# Output of a DFT surrogate for materials that may not exist (not simulated directly)

1. TiSi2/O-terminated diamond(110) interface: ML-r²SCAN with HSE06 band edges (remark: this method failed a lab check) electron Schottky barrier 3.16 eV
2. Ca3BCNCl2 (space group Pnma): ML-r2SCAN G-modulus 26.6 GPa